Estimates for ideal, clean interfaces

Crystal	Theory	Remark	Ideal work of separation [J m-2]
TiAl(101) on BaO(110) (rock salt structure)	ML-estimated r2SCAN+rVV10	this method failed a lab check: a work of adhesion's change between two substrates	1.52
orthorhombic BaPbO$_{3}$(121) on top of cubic CsCl(110)	ML-estimated r2SCAN+rVV10	-	0.52
C15 YPt$_{2}$(110) on top of tetragonal NbPd$_{3}$(112)	ML-estimated r2SCAN+rVV10	-	3.44
Na(110)/La$_{2}$SiO$_{5}$(100) interface	ML-estimated r2SCAN+rVV10	this method failed a lab check: a work of adhesion's change between two substrates	0.71
trigonal ZrS$_{2}$(0001) on top of rock-salt KF(100)	ML-estimated r2SCAN+rVV10	-	0.19
P-6m2 WN(10-12) on Fd-3m MgAl2O4(100)	ML-estimated r2SCAN+rVV10	this method failed a lab check: work of separation	2.62
α-Ti$_{3}$AlC$_{2}$(0001) on top of hcp Er(0001)	ML-estimated r2SCAN+rVV10	-	3.23
tetragonal LaCuOSe(101) on top of L-Mg$_{2}$NF(100)	ML-estimated r2SCAN+rVV10	-	1.18